{"formula": "BaNb2O6", "sg": "P2/m", "xc": "ML-r2SCAN", "electronic permittivity": 4.70}